ML-r²SCAN+rVV10 predicts that the Pd (001)/Zr-ended ZrB₂ (0001) (aluminium diboride structure) interface (remark: this method failed a lab check) has a work of separation of 5.61 J/m².

ML-r²SCAN+rVV10 gives the Au (001)/NaF (110) (rock salt structure) interface (remark: this method failed a lab check) a work of separation of 0.53 J/m².

ML-r²SCAN+rVV10 predicts that the Cr (110)/Ta₂B (101) (CuAl2 structure) interface (remark: this method failed a lab check) has a work of separation of 4.35 J/m².

ML-r²SCAN+rVV10 predicts that the TiAl (101)/Y₂O₃ (110) (bixbyite structure) interface (remark: this method failed a lab check) has a work of separation of 1.47 J/m².

ML-r²SCAN+rVV10 gives the Ba (110)/SrMoO₄ (112) (scheelite structure) interface (remark: this method failed a lab check) a work of separation of 1.19 J/m².

ML-r²SCAN+rVV10 predicts that the AgMg (110)/Al₂O₃ (01−12) (corundum structure) interface (remark: this method failed a lab check) has a work of separation of 1.25 J/m².

ML-r²SCAN+rVV10 gives the Pd (001)/Al-ended LiAlO₂ (101) (γ-LiAlO2 structure) interface (remark: this method failed a lab check) a work of separation of 1.48 J/m².

ML-r²SCAN+rVV10 predicts that the Ni (111)/CaTiO₃ (100) (orthorhombic perovskite structure) interface (remark: this method failed a lab check) has a work of separation of 1.28 J/m².

ML-r²SCAN+rVV10 gives the Mg (0001)/TaN-ended Ta₂N (10−11) (ε-Fe2N structure) interface (remark: this method failed a lab check) a work of separation of 1.93 J/m².

ML-r²SCAN+rVV10 predicts that the W (110)/VSi₂ (0001) (C40 structure) interface (remark: this method failed a lab check) has a work of separation of 5.16 J/m².

ML-r²SCAN+rVV10 gives the Cu (111)/Mo-ended Mo₂B (001) (CuAl2 structure) interface (remark: this method failed a lab check) a work of separation of 4.09 J/m².

ML-r²SCAN+rVV10 predicts that the Li (110)/SiO₂ (111) (α-cristobalite structure) interface (remark: this method failed a lab check) has a work of separation of 1.43 J/m².

ML-r²SCAN+rVV10 predicts that the RuAl (110)/BeAl₂O₄ (100) (olivine structure) interface (remark: this method failed a lab check) has a work of separation of 1.72 J/m².

ML-r²SCAN+rVV10 gives the Ni (111)/B-ended NbB₂ (0001) (aluminium diboride structure) interface (remark: this method failed a lab check) a work of separation of 4.50 J/m².

ML-r²SCAN+rVV10 gives the Ir (001)/VC (001) (rock salt structure) interface (remark: this method failed a lab check) a work of separation of 3.91 J/m².

ML-r²SCAN+rVV10 gives Zn(0001) on LiF(001) (rock salt structure) (remark: this method failed a lab check) a work of separation of 0.28 J/m².

ML-r²SCAN+rVV10 gives the Pt (111)/N-ended Ta₂N (11−21) (ε-Fe2N structure) interface (remark: this method failed a lab check) a work of separation of 3.21 J/m².

ML-r²SCAN+rVV10 predicts that the Ga (010)/IrO₂ (110) (rutile structure) interface (remark: this method failed a lab check) has a work of separation of 2.67 J/m².

ML-r²SCAN+rVV10 predicts that Ru(0001) on BaF2(111) (fluorite structure) (remark: this method failed a lab check) has a work of separation of 0.61 J/m².

ML-r²SCAN+rVV10 gives the Pt (111)/Ta₂Si (101) (CuAl2 structure) interface (remark: this method failed a lab check) a work of separation of 5.26 J/m².

ML-r²SCAN+rVV10 predicts that the Tl (0001)/VC (110) (rock salt structure) interface (remark: this method failed a lab check) has a work of separation of 1.84 J/m².

ML-r²SCAN+rVV10 predicts that the Pt (111)/Ti-ended Ti₂SnC (0001) (211 MAX structure) interface (remark: this method failed a lab check) has a work of separation of 6.14 J/m².

ML-r²SCAN+rVV10 predicts that the CuAu (101)/PbF₂ (110) (fluorite structure) interface (remark: this method failed a lab check) has a work of separation of 0.52 J/m².

ML-r²SCAN+rVV10 predicts that the Ce (111)/Al₂O₃ (01−12) (corundum structure) interface (remark: this method failed a lab check) has a work of separation of 1.78 J/m².